## Ta0.59Ti0.28La0.13O2.23 glass
ML-r2SCAN results
remark: a learned potential made the glass
static relative permittivity ε_r: 22.2

## InRh5S8 [F-43m]
ML-r2SCAN results
enthalpy of formation: -0.57 eV atom⁻¹

## Na(NH3)2NH2 [C2221]
ML-r2SCAN+rVV10 results
hole mass: 5.9 m₀

## Ga2SiPt18W3 [Amm2]
ML-r2SCAN results
plasma frequency: 2.45 eV

## KTl2V3F12 [R-3m]
ML-r2SCAN+U results
hole mass: 6.2 m₀

## P-3m1 PtTe2(0001)/I-42d CuGaTe2(110) interface
ML-r2SCAN+rVV10 with HSE06 band edges results
remark: this method failed a lab check
electron barrier height: 0.82 eV

## Co6Ir2Os3W18 [P31m], (0001) surface
ML-r2SCAN results
E_vac − E_F: 4.83 eV

## La5Fe7Ni3Pb3Au [P63/mcm]
ML-r2SCAN results
G-modulus: 32.3 GPa

## CuGa2AsSe2 [I-4m2], Al_Se
ML-r2SCAN with HSE06 band edges results
remark: further charges may be stable
acceptor ionization energy (0/1−): 0.51 eV

## Na2MgHgO4 [C2/c]
ML-r2SCAN results
predicted band gap E_g: 1.07 eV

## amorphous Ti38Zr31Ni31 oxide
ML-r2SCAN results
remark: a learned potential made the glass
static relative permittivity ε_r: 23.1

## ZrTa3V2Ir6S18 [R3m]
ML-r2SCAN results
intrinsic resistivity at 300 K: 193 uOhm cm